Values estimated by a neural network for known or invented materials

[ML-DFT-r2SCAN] Y2TiO5 (C2/c): bulk modulus = 136 GPa
[ML-r2SCAN+rVV10] 1L phosphorene supported on antimony(01-12): unrelaxed work of separation = 0.40 J/m²
[ML-DFT-PBEsol] Fe7MgAl4Ge4 (P-6c2): bulk modulus = 150 GPa
[ML-DFT-r2SCAN] ZrAl8C7(0001) (R-3m): adsorption energy of NH3 by r2SCAN = -0.90 eV
[ML-DFT-r2SCAN] Co2AlGe (Pmma): estimated band gap = 0.00 eV
[ML-r2SCAN with HSE06 band edges] ScN (Fm-3m), Pd on the Sc site, growth conditions giving the lowest defect formation energy (remark: further charges may be stable): formation energy with Fermi level in mid gap = 4.08 eV
[ML-r2SCAN+rVV10] AgIr4Te8(100) (F-43m): surface energy = 0.59 J/m2
[ML-r2SCAN with HSE06 band edges] ErPt2 contact on α-Ga2O3(0001) (remark: this method failed a lab check; 4f levels left out): electron barrier = 0.29 eV
[ML-DFT-r2SCAN] Cu3Mo3AsS3 (R-3): bulk modulus = 116 GPa
[ML-r2SCAN+rVV10 with HSE06 band edges] hexagonal Ti2AlC(0001)/tetragonal BaZrN2(001) interface (remark: this method failed a lab check): electron barrier = 0.17 eV
[ML-r2SCAN+rVV10] Ge19As16Se33S32 glass (remark: a learned potential made the glass): density = 3.54 g/cm³
[ML-r2SCAN with HSE06 band edges] V3Pt on 3C-SiC(001) (remark: this method failed a lab check): electron barrier = 0.42 eV
[ML-DFT-r2SCAN] K2TlF3 (Pmn2_1): electronic permittivity by r2SCAN = 2.59
[ML-r2SCAN+rVV10 with HSE06 band edges] InS (R3m), N on the S site, growth conditions giving the lowest defect formation energy (remark: further charges may be stable): formation energy with Fermi level in mid gap = 2.39 eV
[ML-r2SCAN+rVV10 with HSE06 band edges] orthorhombic germanium selenide (001)/orthorhombic molybdenum trioxide (100) junction: valence offset (film less substrate) = 2.79 eV
[ML-r2SCAN+rVV10] Cs3U3SnS8(0001) (R-3m): work function = 1.63 eV
[ML-DFT-r2SCAN] Ru5VGa3 (P6_3/mcm): plasma frequency = 3.15 eV
[ML-DFT-r2SCAN] La3PdNi10 (Pmmn): plasma frequency = 2.29 eV
[ML-DFT-r2SCAN] Zn2Al2Se5 (C2): electronic permittivity by r2SCAN = 5.76
[ML-DFT-r2SCAN] Li2Cr2PaO7 (Cm), (010) surface: ionization energy = 4.76 eV
[ML-DFT-r2SCAN] Y2Ca3Si3 (Amm2): plasma frequency = 1.16 eV
[ML-r2SCAN+rVV10] (GeO2)0.73(HfO2)0.27 glass (remark: a learned potential made the glass): Young's modulus = 67 GPa
[ML-r2SCAN+rVV10] 1L bismuth selenide supported on niobium nitride (100): unrelaxed work of separation = 1.55 J/m²
[ML-RPBE] ZnGeAsP (R3m), (10-11) surface: adsorption energy of N by RPBE = 0.87 eV